Estimates, from a fitted model

For each compound: ML-estimated total thermal conductivity [W/(m K)]; ML-estimated volume per atom [Å³]; ML-estimated coefficient of linear thermal expansion [10⁻⁶/K]; ML-estimated bulk modulus K [GPa]; ML-estimated Debye temperature Θ_D [K]
CsLaTe₂: 1.22, 43, 17.6, 25.1, 153
N₀.₉₇Se₀.₀₃: 1.44, 18.1, 30.6, 4.82, 126
BeGeP₂: 56, 17.4, 5.1, 93, 554
Cd₂InSi₂P₅: 6.6, 22, 5.5, 81, 337
Zn₀.₈Be₀.₂Se: 5.0, 21, 8.3, 71, 294
K3ScO3: 2.13, 19.0, 21.1, 47.9, 343
MgYNi: 16.1, 21, 15.6, 61, 277
CsRbH₄SO₅: 0.65, 14.9, 31.1, 18.8, 217